Formula  Symmetry  Case  Theory  Remark  Result
CaMnV2O6  No. 15  -  ML-r2SCAN+U  -  mh* 6 m_0
amorphous Ti48B40Sr12 oxide  -  -  ML-DFT (r2SCAN)  a learned potential made the glass  static dielectric constant ε0 14
a-Mg2Ho2O5/GaN stack  -  -  ML-r2SCAN with hybrid band edges  a learned potential made the glass; this method failed a lab check; 4f levels left out  ΔEc (barrier for electrons) 1.1 eV
MgSnAs2  No. 122  oxygen on the arsenic site  ML-r2SCAN+rVV10 with HSE06 band edges  further charges may be stable  acceptor ionization energy (0/-1) 0.7 eV
CoNbTeO6  No. 18  -  ML-r2SCAN+U+rVV10 and HSE06  -  static relative permittivity 23
(021) S2Se surface  No. 63  -  ML-r2SCAN+rVV10  -  ionisation energy 5.7 eV
Y4Be3O9  No. 1  -  ML-DFT (r2SCAN)  -  mh* 5 m_0
In0.625Ga0.375As/In0.1875Ga0.8125As0.75Sb0.25 (substrate: InP(001))  -  -  ML-HSE06+SOC  this method failed a lab check  conduction-band edge of In0.1875Ga0.8125As0.75Sb0.25 above that of In0.625Ga0.375As 0.3 eV
LuYNiRh  No. 216  rhodium vacancy hopping, path: the easiest  ML-r2SCAN on a learned potential's paths  -  activation energy for migration 1.6 eV
melt-quenched amorphous TiO2-P2O5-Al2O3 (molar ratio 68.4:21.1:10.5)  -  -  ML-r2SCAN+rVV10  a learned potential made the glass  density 3.2 g/cm3
Ca3BiO3Cl3  No. 62  -  ML-hybrid DFT (HSE06)  -  predicted band-gap energy 5.4 eV
BaAgCl4  No. 36  -  ML-hybrid DFT (HSE06)  -  predicted band-gap energy 0.5 eV
Mo4Se3S3O2  No. 5  -  ML-r2SCAN+D4  -  mean κ_lat at 300 K with no phonon–isotope scattering (r2SCAN phonon BTE) 35 W/(m K)
Ca9Mg2CO13  No. 53  interstitial magnesium  ML-r2SCAN with HSE06 band edges  further charges may be stable  acceptor ionization energy (0/-1) 4.8 eV
Pa2In2RhS10  No. 141  -  ML-DFT (r2SCAN)  -  predicted band-gap energy 0.0 eV
melt-quenched amorphous SiO2-ZrO2-B2O3 (molar ratio 77.7:18.7:3.6)  -  -  ML-DFT (r2SCAN)  a learned potential made the glass  static dielectric constant ε0 5.3
ZrFeCo2  R-3m  (01-12) surface  ML-DFT (r2SCAN)  -  work function 4.1 eV
HoGa31O48  R-3m  -  ML-DFT (r2SCAN)  -  electron band mass 0.27 m_0
Se20H24Cl4N2O4Pd  P-1  -  ML-r2SCAN+rVV10  -  electron band mass 2.7 m_0
(103) V5W4Mn surface  No. 123  -  ML-DFT (r2SCAN)  -  work function 4.5 eV
melt-quenched amorphous Te40Se27As18Mg15  -  -  ML-DFT (r2SCAN)  a learned potential made the glass  static dielectric constant ε0 20
HoSeBr  No. 59  palladium interstitial defect  an ML model of the study of a defect (r2SCAN+rVV10, against HSE06's band edges)  further charges may be stable  formation energy of the defect with the Fermi level at mid-gap, under growth conditions that favour it 1.3 eV
double perovskite Ca2ScSbO6  -  niobium on the scandium site  ML-r2SCAN with HSE06 band edges  further charges may be stable  (+1/0) thermodynamic transition level above the valence band edge 4.4 eV
TeMo2O8  No. 2  -  ML-PBEsol+U  -  static relative permittivity 30